Formula & Symmetry & System & Functional & Remark & Result \\
\hline
crystalline Ba$_3$MoN$_4$/a-Al$_2$O$_3$ gate stack, with 4.5 O/nm² at the interface & - & - & ML-r²SCAN & a learned potential made the glass & unrelaxed W$_{ad}$ 2.58 J/m² \\
Cs$_3$K$_2$NaF$_6$ & C2/m, monoclinic & - & ML-r²SCAN & - & electron band mass 0.48 m₀ \\
Al$_7$As$_5$Se$_3$ & Pmc2$_1$, orthorhombic & migration of the Al vacancy, ion charge: 2, path: the easiest & ML-HSE06 on a learned potential's paths & - & diffusion energy barrier 1.37 eV \\
Ge(111)–GdB$_6$ interface & - & - & ML-r²SCAN & - & specific interface energy γ$_i$ 0.94 J/m² \\
amorphous gallium-arsenic-selenium-sulfur (32 at.% Ga, 31 at.% As, 31 at.% Se and 6 at.% S) & - & - & ML-r²SCAN+D3 & a learned potential made the glass & predicted gap without tail states 1.78 eV \\
MgZrO$_3$ & Cmc2$_1$, orthorhombic & - & ML-r²SCAN & - & average linear thermal expansion coefficient at room temperature 6.8 ppm/K \\
Pnma TiB(001) on R-3c InBO3(10-14) & - & - & ML-r²SCAN+rVV10 with HSE06 band edges & this method failed a lab check & Schottky barrier to the conduction band 0.71 eV \\
Hg$_{0.25}$Mg$_{0.75}$S$_{0.4375}$Se$_{0.5625}$/ZnTe heterostructure, coherently strained to (001)-oriented InP & - & - & ML-HSE06 with spin–orbit coupling & this method failed a lab check & valence band offset E$_v$(first layer) − E$_v$(second layer) -1.53 eV \\
PbZr4(AsO4)6 & R-3 & (0001) surface, from the bulk band edges & ML-r²SCAN & - & valence band maximum below the vacuum level 7.87 eV \\
MnTe & I41md & (102) surface & ML-r²SCAN & - & surface energy σ 0.31 J/m² \\
cubic CsH(100) covered by cubic PbS(100) & - & - & ML-r²SCAN+rVV10 with HSE06 band edges & - & valence band offset E$_v$(film) − E$_v$(substrate) 1.40 eV \\
AlAs0.625Sb0.375/In0.875Ga0.125P on InP(110) & - & - & ML-HSE06 with spin–orbit coupling & this method failed a lab check & conduction band offset E$_c$(second layer) − E$_c$(first layer) -0.60 eV \\
Ba$_{0.5}$Pb$_{0.5}$Hf$_{0.5}$Ti$_{0.5}$O$_3$/AgTaO$_3$ heterostructure, coherently strained to (001)-oriented LaInO$_3$ & - & - & an ML model of a dielectric-dependent hybrid with spin–orbit coupling & this method failed a lab check & conduction band offset E$_c$(second layer) − E$_c$(first layer) -0.43 eV \\
Ba$_3$SeS$_5$ & Pnma, orthorhombic & migration of the Ba vacancy, ion charge: 2, path: the easiest & ML-HSE06 on a learned potential's paths & - & diffusion energy barrier 0.88 eV \\
hexagonal Re(0001) on top of rhombohedral YOF(0001) & - & - & ML-r²SCAN+rVV10 & this method failed a lab check & work of interfacial separation 0.56 J/m² \\
LiVS$_2$ & R3m, rhombohedral & - & ML-r²SCAN & - & predicted energy gap 0.44 eV \\
NdMnAl & P4/nmm, tetragonal & - & ML-r²SCAN & - & shear modulus 38.7 GPa \\
Eu$_2$NbSi$_3$Mo$_3$C$_2$ & Imma, orthorhombic & - & ML-r²SCAN & - & formation energy -0.45 eV/atom \\
MoPt & Pmma, orthorhombic & (001) surface plane & ML-BEEF-vdW, on RPBE's structures & - & E$_{ads}$(O) from BEEF-vdW -0.58 eV \\
SrLaScTe$_4$ & Pnma, orthorhombic & - & ML-r²SCAN, quasi-harmonic to first order & - & direction-averaged linear expansion coefficient α$_L$(300 K) computed with the r2SCAN functional 14.0 ppm/K \\
Al$_{0.9375}$Ga$_{0.0625}$As$_{0.75}$Sb$_{0.25}$/MgSe$_{0.5625}$S$_{0.4375}$ heterostructure, coherently strained to (001)-oriented InP & - & - & ML-HSE06 with spin–orbit coupling & this method failed a lab check & valence band offset E$_v$(first layer) − E$_v$(second layer) 2.08 eV \\
PbTiO$_3$/LaSc$_{0.5}$Al$_{0.5}$O$_3$ heterostructure, coherently strained to (001)-oriented PrScO$_3$ & - & - & an ML model of a dielectric-dependent hybrid with spin–orbit coupling & this method failed a lab check & conduction band offset E$_c$(second layer) − E$_c$(first layer) 2.79 eV \\
La9Te6IrRu2 & P-31m & - & ML-r²SCAN+rVV10 & - & plasma frequency 1.93 eV \\
monoclinic MoTe$_2$(001) on top of antiferroelectric PbZrO$_3$(011) & - & - & ML-r²SCAN+rVV10 & this method failed a lab check & work of interfacial separation 0.34 J/m² \\
Y$_2$IrO$_5$(O$_2$) & Pmc2$_1$, orthorhombic & - & ML-r²SCAN+rVV10 & - & predicted energy gap 0.12 eV \\
Zr$_2$CSb$_2$ & P6$_3$/mmc, hexagonal & - & ML-r²SCAN & - & average linear thermal expansion coefficient at room temperature 10.6 ppm/K \\
Ga$_2$SnS$_4$ & Cccm, orthorhombic & - & an ML model of an optimally tuned hybrid & - & predicted energy gap 2.79 eV \\
TlRbSb$_2$O$_4$ & C2, monoclinic & - & ML-HSE & - & predicted energy gap 2.78 eV \\
tetragonal MgF$_2$(100) covered by trigonal CaI$_2$(0001), coincidence cell 2 & - & - & ML-r²SCAN+rVV10 with HSE06 band edges & - & valence band offset E$_v$(film) − E$_v$(substrate) 4.73 eV \\
In$_{0.6875}$Al$_{0.3125}$P$_{0.875}$Sb$_{0.125}$/GaAs heterostructure, coherently strained to (001)-oriented GaAs & - & - & ML-HSE06 with spin–orbit coupling & this method failed a lab check & conduction band offset E$_c$(second layer) − E$_c$(first layer) -0.19 eV \\
amorphous Hf0.5Ho0.5O1.5N0.17 on SiGe & - & - & ML-r²SCAN with hybrid band edges & a learned potential made the glass; this method failed a lab check; 4f levels left out & conduction band offset (CBO, the insulator minus the semiconductor) 1.97 eV \\
Fm-3m Th(111) on I4/mmm Sr3Ti2O7(001) & - & - & ML-r²SCAN+rVV10 with HSE06 band edges & this method failed a lab check & Schottky barrier to the conduction band -0.01 eV \\